Machine-learning estimates, not calculations

crystal & space group & system & method & result \\
\hline
wurtzite GaN & - & Cl on the N sublattice with W at a site normally held by Ga as its nearest neighbour & ML-estimated HSE06 & binding energy (positive if they attract) (Cl_N(0) + W_Ga(+1) → Cl_N–W_Ga(+1)) 0.94 eV \\
monoclinic HfO2 & P21/c & nearest-neighbor pair of a Mo atom occupying a Hf site and La at a Hf site & surrogate HSE06 & binding energy for La_Hf(-1) + Mo_Hf(0) → La_Hf–Mo_Hf(-1) 0.15 eV \\